formula	symmetry	case	functional	remark	result
BiMgO₆YZr	P-1, no. 2	-	ML-DFT-HSE06	-	predicted energy gap 4.3 eV
Ba3In3Si18B2	Cmmm	(100) surface	ML-DFT-r2SCAN	-	specific surface energy 0.9 J m⁻²
AlRhW	Imm2, no. 44	-	ML-DFT-r2SCAN	-	shear modulus 118 GPa
SrMg₂Sb₂(0001)/GaAs(100) stack	-	-	ML-r2SCAN+rVV10	this method failed a lab check	work of separation (WoS) 1.0 J m⁻²
Au₂Ga deposited on CdTe(001)	-	-	ML-r2SCAN with HSE06 band edges	this method failed a lab check	electron injection barrier 0.4 eV
RbNdSeS	F-43m	at 300 K	ML-r2SCAN+rVV10	-	k_L (no isotope scattering) 4 W/m·K
bilayer PbAs₂Te₄	-	-	ML-r2SCAN+rVV10	this method failed a lab check	reversible work of separation per unit interface area 0.34 J m⁻²
B₆InSc₄	Cmmm, no. 65	-	ML-DFT-r2SCAN	-	shear modulus 123 GPa
junction between KNbO₃ and LaSc₀.₅Y₀.₅O₃, (001) orientation, at the in-plane lattice constant of NdScO₃	-	-	an ML model of a dielectric-dependent hybrid + spin-orbit coupling	this method failed a lab check	VBM of KNbO₃ relative to LaSc₀.₅Y₀.₅O₃ 0.2 eV
Au₃Cu₁₈Ge₉Mn₂Sr₆	P1, no. 1	-	ML-DFT-r2SCAN	-	shear modulus 34 GPa
junction between GaAs and AlGaP (Al fraction 0.375), (001) orientation, at the in-plane lattice constant of GaAs	-	-	ML-HSE06 + spin-orbit coupling	this method failed a lab check	VBM of GaAs relative to Al₀.₃₇₅Ga₀.₆₂₅P 0.5 eV
Ni₂B deposited on GaN(0001)	-	-	ML-r2SCAN with HSE06 band edges	this method failed a lab check	electron injection barrier 1.3 eV
Au₂O₁₂W₃	Pbcn, no. 60	-	ML-DFT-r2SCAN	-	static k value 7
GaLu₂Se₇V	C2/m, no. 12	T/K = 300	ML-r2SCAN+rVV10	-	k_L (no isotope scattering) 1.6 W/m·K
SrCaTi2N4	R32	interstitial N	ML-r2SCAN with HSE06 band edges	further charges may be stable	(+/0) defect level above the top of the valence band 0.8 eV
CoFeHf₄	I422, no. 97	(110) facet	ML-RPBE	-	adsorption energy of OOH calculated with the RPBE functional 1.7 eV
Cs₂GeF₆(111)/SiC(111)B [F-43m]	-	-	ML-r2SCAN+rVV10 with HSE06 band edges	-	VBM of Cs₂GeF₆ relative to SiC -6.4 eV
CaCu₃O₁₂Zn₄	P4/mmm, no. 123	neutral Cu vacancy (V_Cu), Cu-rich growth conditions	ML-r2SCAN+U	-	formation energy E_f 4.3 eV
CdGeN2	P3m1	-	ML-r2SCAN+rVV10	-	mean linear CTE at 300 K 7 10⁻⁶/K
amorphous Co69Ca31 oxynitride with 10% N	-	-	ML-DFT-r2SCAN	a learned potential made the glass	zero-frequency dielectric constant 13
BBeN₄NdSi	P31c, no. 159	-	ML-DD-RSH-CAM with spin-orbit coupling	4f levels left out	predicted energy gap 3.7 eV
a-W₁₅.₈Hf₁₄.₈Sr₄.₆O₃₁.₁N₃₃.₇	-	-	ML-r2SCAN with HSE06's shift	a learned potential made the glass; this method failed a lab check	predicted Tauc gap 3.1 eV
AgAu₃Zr₄	P4mm, no. 99	Zr/Au site exchange, charge: 0	ML-DFT-r2SCAN	-	formation energy of a close antisite pair 1.8 eV
MgZr2In3	Cmmm	(201) surface	ML-DFT-r2SCAN	-	specific surface energy 1.2 J m⁻²